Within ML-r2SCAN+rVV10 with HSE06 band edges, the rhombohedral Ba2NF(0001)/zinc-blende AgI(110) heterointerface is found to have a valence band discontinuity ΔE_v (positive if higher in Ba2NF) of 1.56 eV.

Within ML-r2SCAN, amorphous Hf0.6Al0.4O1.47N0.22 (remark: a learned potential made the glass) is found to have a static relative permittivity of 16.2.

the interface of Sr0.5Pb0.5TiO3 with LaGa0.25Sc0.75O3, (001) orientation, at the in-plane lattice constant of KTa0.25Sb0.75O3 was studied in an ML model of a dielectric-dependent hybrid with spin–orbit coupling (remark: this method failed a lab check), where its conduction band discontinuity ΔE_c (positive if higher in LaGa0.25Sc0.75O3) equals 2.82 eV.

amorphous PO1.912N0.392 was studied in ML-r2SCAN (remark: a learned potential made the glass), where its static relative permittivity equals 5.22.

orthorhombic Ag2SO4(111)/α-Ge3N4(10-10) was studied in ML-r2SCAN+rVV10 (remark: this method failed a lab check), where its work of separation (WoS) equals 1.68 J/m^2.

Within ML-HSE06 with spin–orbit coupling, GaP/Zn0.9375Mg0.0625S on Zn0.875Cd0.125S(001) (remark: this method failed a lab check) is found to have a valence band discontinuity ΔE_v (positive if higher in GaP) of 1.14 eV.

amorphous Ge0.6Al0.4O1.1N0.47 on GaN was studied in ML-r2SCAN with hybrid band edges (remark: a learned potential made the glass; this method failed a lab check), where its conduction band offset (Ge0.6Al0.4O1.1N0.47 relative to GaN) equals 1.24 eV.

Within ML-r2SCAN+rVV10 with HSE06 band edges, Pm-3n Nb3Au(110) on R-3m GaGeTe(0001) (remark: this method failed a lab check) is found to have a Schottky barrier to the conduction band of 0.71 eV.

Within ML-HSE06, on the structure from r2SCAN+U, tetragonal Cr2WS6 (P4_2/mnm) is found to have a high-frequency relative permittivity of 10.3.

H in an interstitial position in tetragonal zinc cyanamide (ZnCN2) (I-42d) was studied in an ML model of the study of a defect (r2SCAN, against HSE06's band edges) (remark: further charges may be stable), where its E_form (mid-gap Fermi level, growth conditions favoring the defect) equals 1.78 eV.

tetragonal Mg2Pd3Cu (P4/mmm) was studied in ML-r2SCAN, quasi-harmonic to first order, where its average linear CTE at room temperature (r2SCAN) equals 14.5 ×10⁻⁶ K⁻¹.

An isolated Ir impurity in cubic manganese (Mn) (I-43m) was studied in ML-r2SCAN, where its solution energy relative to the elemental solute equals -1.19 eV.

Within ML-r2SCAN, trigonal ScMgZn2Si2 (P-3m1) is found to have a plasma energy of 4.83 eV.

Ag(111) on MoO3(100) (molybdite structure) was studied in ML-r2SCAN+rVV10 with HSE06 band edges, where its Schottky barrier to the conduction band equals 0.41 eV.

tetragonal BaSrMgTeO6 (P4/nmm) was studied in ML-r2SCAN+rVV10, where its formation energy per atom equals -2.60 eV per atom.

amorphous Ga6Ge14Si5S75 was studied in ML-r2SCAN+D3 (remark: a learned potential made the glass), where its ΔE_form equals -0.27 eV per atom.